Estimated by a model fitted to DFT

Crystal & Functional & Remark & W$_{sep}$ [J m-2] \\
\hline
hexagonal LaGa$_2$ (0001)/rhombohedral bismuth triiodide (01$\bar{1}$2) stack & ML-estimated r2SCAN+rVV10 & this method failed a lab check: work of separation & 2.31 \\
hexagonal palladium silicide (10$\bar{1}$0)/orthorhombic IrGe (001) stack & ML-estimated r2SCAN+rVV10 & - & 2.96 \\
cubic HfIr$_3$ (100)/tetragonal neodymium oxytelluride (103) stack & ML-estimated r2SCAN+rVV10 & this method failed a lab check: work of separation & 2.18 \\
I4/mmm WSi2(001) on Fd-3m Si(111) & ML-estimated r2SCAN+rVV10 & this method failed a lab check: work of separation & 2.94 \\